Machine-learning estimates, not calculations

estimated r²SCAN+rVV10 predicts that monoclinic CoGe(110)/rhombohedral perovskite LaCuO₃(01-12) has an interface separation energy of 3.05 J m⁻².
estimated r²SCAN+rVV10 gives I4/mmm Sm2O2Te(103) on P-4m2 InGaAs2(100) [zincblende (110)] an interface separation energy of 0.68 J m⁻².
estimated r²SCAN+rVV10 gives cubic ScAs(100)/β-BeO₂H₂(011) (remark: this method failed a lab check: work of separation) an interface separation energy of 0.64 J m⁻².
estimated r²SCAN+rVV10 predicts that tetragonal Ga₂AsP(100) [zincblende (110)]/tetragonal BaHfN₂(001) has an interface separation energy of 0.62 J m⁻².